compound	method	areal energy density of the interface [J m-2]
MgY/AlN(0001) interface	ML-DFT-r2SCAN	1.1
NiGa/Si(110) interface	ML-DFT-r2SCAN	0.5
IrGa on AlP(001)	ML-DFT-r2SCAN	0.6
RhO2/ZnO(10-10) interface	ML-DFT-r2SCAN	1.5